These calculated values have been blurred a little, so none is exact.

Approximate r2SCAN with hybrid band edges hole injection barrier for amorphous ScO$_{1.29}$N$_{0.14}$ in contact with 1L MoS$_2$ (remark: a learned potential made the glass; this method failed its lab check): about 0.20 eV.
The p-SBH that approximate r2SCAN+rVV10 with HSE06 band edges assigns to a NdHg(100) (Pm-3m) contact to SnO(001) (P4/nmm) (remark: this method failed a lab check: a barrier's change between two metals on one substrate; 4f levels left out) is 0.5 eV.
The approximate r2SCAN with HSE06 band edges value of the p-SBH for a FeMg/amorphous Al$_2$O$_3$ stack (remark: a learned potential made the glass; doubtful) is 4.87 eV.
With exchange and correlation described by approximate r2SCAN+rVV10 with HSE06 band edges, the p-SBH for a V$_2$AlC(10-10) (P6$_3$/mmc) contact to SrTiN$_2$(001) (P4/nmm) (remark: this method failed a lab check: a barrier's change between two metals on one substrate) is about 1.4 eV.
The p-SBH for a crystalline Re/amorphous HfSiO$_4$ stack, with 2 O/nm² at the interface (remark: a learned potential made the glass; doubtful), according to approximate r2SCAN with HSE06 band edges, is 4.1 eV.
Entry for Si(110) contacted by WSi$_2$, with segregated Be (remark: this method failed its lab check): approximate r2SCAN with HSE06 band edges p-SBH = about 0.6 eV.
Here the p-SBH for an In(110) (I4/mmm) contact to La$_2$O$_2$Se(01-11) (P-3m1) (remark: this method failed a lab check: a barrier's change between two metals on one substrate) is given by approximate r2SCAN+rVV10 with HSE06 band edges as 2.0 eV.
Q: What is the approximate r2SCAN with hybrid band edges hole injection barrier for amorphous Ca0.7La0.3O1.15 on GaN (remark: a learned potential made the glass)? A: about 0.77 eV.
Property: p-SBH; system: a MoC(11-20) (P-6m2) contact to BeSiN$_2$(010) (Pna2$_1$) (remark: this method failed a lab check: a barrier's change between two metals on one substrate); approximate r2SCAN+rVV10 with HSE06 band edges value: about 3.2 eV.
The entry for Pm-3m LaSn3(110) on Pnma P2O5(100) (remark: this method failed a lab check: a barrier's change between two metals on one substrate) records the approximate r2SCAN+rVV10 with HSE06 band edges p-SBH as about 7.19 eV.
Applied to α-Ga$_2$O$_3$(0001) contacted by YGa$_2$ (remark: this method failed its lab check), approximate r2SCAN with HSE06 band edges gives the p-SBH as 5.33 eV.
The approximate r2SCAN+rVV10 with HSE06 band edges result for the p-SBH of 1L InSe/Hf(0001) (remark: the sheet didn't stay whole; this method failed a lab check: a barrier's change between two contacts, against spectra) is 1.74 eV.
